Sr4Au3In [Pmm2] / ML-r2SCAN / estimated VBM–CBM gap 0.00 eV
silver gold niobium sulfide (Ag₃Au₃Nb₂S₈) [R3m] / ML-r2SCAN+rVV10 / estimated VBM–CBM gap 1.69 eV
rubidium silver chromium oxide (RbAgCrO₄) [Pma2] / ML-r2SCAN / estimated VBM–CBM gap 2.10 eV
sodium mercury cadmium bromide (Na₂HgCdBr₆) [R3] / ML-r2SCAN+rVV10 / estimated VBM–CBM gap 2.00 eV